{"formula": "ZnO(0001) covered by PtTe", "xc": "ML-r2SCAN with HSE06 band edges", "remark": "this method failed a lab check", "n-type Schottky barrier [eV]": -0.55}